Machine-learning estimates for known or invented materials:

ML-r2SCAN+rVV10 run on glassy Se-Zr (46 at.% Zr, balance Se) (remark: a learned potential made the glass) finished: mean coordination number (MCN) = 7.0
ML-r2SCAN+rVV10 run on amorphous As60Sn3Ti37 (remark: a learned potential made the glass) finished: mean coordination number (MCN) = 7.1